Machine-learned estimates follow: all values approximate what the named method would give, and none is a calculation or measurement. Some random noise has been added.

ML-HSE06 hybrid DFT | the silver-niobium pair (Ag_{Ge}–Nb_{i}) in zinc blende Si0.5Ge0.5 (compositionally ordered alloy) | binding energy (positive = bound) for neutral defects | 1.6 eV
ML-HSE06 hybrid DFT predicts the overall binding energy for a complex of one vacancy and one Bi and three Sb on adjoining lattice sites in diamond cubic Si (Fd-3m) (remark: all defects neutral) to be 6.4 eV.
The entry for a vacancy with one Ga and one Si on neighbouring lattice sites in germanium (Ge) records the ML-HSE06 hybrid DFT total complex binding energy (summed formation energies of the neutral constituents minus that of the neutral cluster) as 0.7 eV.
System: Ca on Si's site next to Cr on Si's site in diamond cubic Si (Fd-3m); functional: ML-HSE06 hybrid DFT; binding energy (positive if they attract) (between neutral defects): 2.57 eV.
In the ML-HSE06 hybrid DFT description of a vacancy with two As on neighbouring lattice sites in diamond cubic elemental silicon (#227) after capturing an interstitial sodium atom (remark: all defects neutral), the incremental interstitial binding energy is about 2.4 eV.
If you need the stepwise interstitial binding energy for diamond-cubic germanium containing palladium at an interstitial site attached to a dopant-vacancy complex of composition B2V (remark: all defects neutral), ML-HSE06 hybrid DFT gives 3.56 eV.
Going by ML-HSE06 hybrid DFT, the complex binding energy (positive if bound) for neutral defects for Se_Ge-Mn_i in zinc blende Si0.5Ge0.5 (ordered arrangement of the alloy atoms) should be 0.6 eV.
Within the ML-HSE06 hybrid DFT approximation, the attachment energy (one extra neutral interstitial joining a neutral cluster, positive if bound) for a single Sn4V defect in diamond-cubic Ge after capturing an extra platinum atom between lattice sites takes the value 2.0 eV.
The ML-HSE06 hybrid DFT complex binding energy (> 0 is attractive) for neutral defects for Zr(Si)-Li(Ge) in zinc blende Si0.5Ge0.5 (F-43m, chemically ordered alloy) is 2.6 eV.
For a system consisting of the complex formed when one silver atom in an interstitial position joins the Se2V complex in diamond cubic Si (Fd-3m) (remark: all defects neutral), the ML-HSE06 hybrid DFT incremental interstitial binding energy is about 3.17 eV.
For reference, the ML-HSE06 hybrid DFT association energy for neutral pair from neutral constituents (positive = bound) for a H–Hf defect pair (H_i–Hf_i) in diamond cubic Si is 1.9 eV.
The ML-HSE06 hybrid DFT prediction for the E_b for neutral defects (positive means attraction) of the complex formed by substitutional Sb and substitutional Mn in diamond cubic elemental silicon is 1.8 eV.
We consider a complex of one vacancy and three Ga and one Al on adjoining lattice sites in germanium, for which the ML-HSE06 hybrid DFT vacancy-dopant cluster binding energy (amount by which the neutral cluster lies below all its isolated neutral parts) is 2.5 eV.
Evaluating the complex binding energy (positive = bound) for neutral pair from neutral constituents for the silver–tantalum complex (Ag(Si)–Ta(Si)) in zinc-blende SiGe (chemically ordered alloy) with ML-HSE06 hybrid DFT gives about 1.29 eV.
The binding energy (positive if they attract) (between neutral defects) for Sn on Ge's site next to W on Ge's site in zinc-blende SiGe (F-43m, an ordered alloy), according to ML-HSE06 hybrid DFT, is 0.1 eV.
The ML-HSE06 hybrid DFT functional places the capture energy (drop in energy on adding one neutral interstitial to the neutral cluster) for diamond cubic Si (Fd3̄m, No. 227) containing an interstitial cobalt atom attached to a vacancy with four As on neighbouring lattice sites at 2.1 eV.
With the ML-HSE06 hybrid DFT functional, the complex binding energy for neutral defects (positive means attraction) for gold in an interstitial position adjacent to substitutional tantalum in Si works out to 3.6 eV.
Next is Ca on Si's site next to interstitial Au in diamond cubic Si (Fd-3m), where ML-HSE06 hybrid DFT puts the binding energy (positive if they attract) (between neutral defects) at 2.62 eV.
